Rough figures, taken from calculations and perturbed at random.

Approximate HSE06 (VASP, unrelaxed, datasets: semicore) | Ga substituting for Si in atomic plane 3 of the interface between amorphous Ti0.50(Si,Ge)0.50 and Si0.5Ge0.5 (site 1, coordinated by 3 Ge and 1 Si, sample 4) | segregation energy from the bulk | -0.91 eV
This section concerns the S-on-Si defect in atomic layer 2 (site 2, next to 4 Si atoms) of the Si/amorphous Ni0.50Si0.50 junction, sample 4, whose segregation energy from the bulk in approximate HSE06 with spin–orbit coupling is about -1.7 eV.
For a system consisting of a-Ti0.50Si0.50/Si contact sample 17 with interstitial B in the film (site 1, neighbors: 1 Ti, 6 Si), the approximate HSE06 with spin–orbit coupling segregation energy from the bulk is -0.19 eV.
Applied to the Al-on-Si defect in atomic layer 2 (site 1, next to 4 Si atoms) of the Si/amorphous Ti0.50Si0.50 junction, sample 23, approximate HSE06 with spin–orbit coupling gives the segregation energy from the bulk as about -0.46 eV.
For the Sb-doped a-Ti0.50Si0.50/Si contact (wide-cell sample 6, dopant on Si site 6 in plane 4, with 4 Si neighbors), we find the approximate r2SCAN (VASP, relaxed) segregation energy from the bulk to be -0.67 eV.
The approximate HSE06 with spin–orbit coupling prediction for the segregation energy from the bulk of sample 21 of the a-Ti0.50(Si,Ge)0.50/Si0.5Ge0.5 contact stack with Sb-for-Si substitution at film site 5 (next to 7 Ti and 1 Ge) is -1.3 eV.
Entry for As substituting for Si in the film (site 23, 7 Ti and 2 Si neighbors) of the amorphous Ti0.50Si0.50/Si contact (wide sample 7): approximate r2SCAN (VASP, relaxed) segregation energy from the bulk = 0.0 eV.
When the Sb-on-Si defect in atomic layer 4 (site 1, next to 4 Si atoms) of the Si/amorphous Ti0.50Si0.50 junction, sample 14 is treated with approximate HSE06 with spin–orbit coupling, the segregation energy from the bulk is about -0.45 eV.
Our approximate HSE06 with spin–orbit coupling estimate of the segregation energy from the bulk for the gallium dopant replacing germanium at site 3 of atomic plane 5 (coordinated by 1 Ge and 3 Si) at the interface between Si0.5Ge0.5 and amorphous Ti0.33(Si,Ge)0.67, sample 4 is -0.5 eV.
The short answer is that the approximate HSE06 with spin–orbit coupling segregation energy from the bulk for the B-on-Si defect in atomic layer 3 (site 2, next to 4 Si atoms) of the Si/amorphous Ti0.50Si0.50 junction, sample 26 is about -1.18 eV.
